None of the values below was calculated or measured; each is a machine-learned estimate of what the named method would yield. Some random noise has been added.

Estimated solute segregation energy (energy with the dopant at its preferred interface site less that with it in the semiconductor) for the Ta (bcc)/Si(001) interface with the Al interstitial (remark: an idealized interface) (estimated r2SCAN): -2.65 eV.
With the estimated r2SCAN functional, the best-site segregation energy (interface minus semiconductor interior) for one Ge atom in place of a host Si atom at the interface that Si(001) forms with TaMoN (remark: an idealized interface) works out to about -0.2 eV.
The estimated r2SCAN result for the interface segregation energy of the Hf5Ge3/SiGe(001) interface with an interstitial Cl atom (remark: an idealized interface) is about -2.95 eV.
The estimated r2SCAN number for the minimum segregation energy (interface minus semiconductor interior, at the most favourable site) of an extra Zr atom between lattice sites at the interface of Si(110) with an overlayer of Cu (fcc) (remark: an idealized interface) is -1.61 eV.
The entry for the F_i defect at the interface of YRh2 (relaxed from COD 1537870) on SiGe(001) (remark: an idealized interface) records the estimated r2SCAN best-site segregation energy (interface minus semiconductor interior) as about -2.3 eV.
If estimated r2SCAN is used for substitutional As at the interface between TaRu (relaxed from COD 1523017) and Si(111) (remark: an idealized interface), the resulting segregation energy is -0.9 eV.
For interstitial Zn placed at the TaN-on-SiGe(110) interface (remark: an idealized interface), the interface segregation energy (lowest-energy interface site minus semiconductor bulk site) expected from estimated r2SCAN is about -2.3 eV.
The segregation energy obtained with estimated r2SCAN for the Ni_i defect at the interface that Ge(001) forms with amorphous HfO2 (remark: an idealized interface; a learned potential made the glass) is about -0.50 eV.
Q: What is the estimated r2SCAN segregation energy per atom (most stable interface position minus a position inside the semiconductor) for an interstitial Pt atom at the ScSi/Si(111) interface (remark: an idealized interface)? A: about -2.2 eV.
For substitutional B at the buried interface of NbGe2-covered Ge(110) (remark: an idealized interface), we find the estimated r2SCAN dopant segregation energy (positive if the dopant prefers the semiconductor interior to every interface site) to be about -0.15 eV.
The estimated r2SCAN prediction for the dopant segregation energy of the Sb_Si substitutional defect placed at the amorphous Y0.9Hf0.1O1.55-on-SiGe3(001) interface (remark: an idealized interface; a learned potential made the glass) is -0.4 eV.
